At the ML-RPBE level, the (10-13) surface of MgPdBi2 [P3m1] shows an Ead of O using RPBE of -0.01 eV.

At the ML model of the study of adsorption in HSE06+D4 (starting from r²SCAN's structures) level, the (011) surface of Ca6Tc5 [Immm] shows an energy of adsorption of OH from the D4-corrected HSE06 hybrid functional of -2.27 eV.